| crystal | symmetry | theory | shear modulus μ [GPa] |
|---|---|---|---|
| Ba2Au4HGa3 | P-4m2, no. 115 | ML-r²SCAN | 16.9 |
| TlPbF6 | P-1, no. 2 | ML-r²SCAN+U | 13.1 |
| LaPtAg3 | I4mm | ML-r²SCAN | 20.6 |
| NiS2O7 | C2/c | ML-r²SCAN+U+rVV10 | 28.6 |